Estimates from a network trained on simulations for materials that may not exist (not calculations).

ML-r2SCAN+rVV10 run on film of Na(110) (Im-3m) on CuAl2(101) (I4/mcm) (remark: this method failed a lab check) finished: separation work = 1.21 J/m2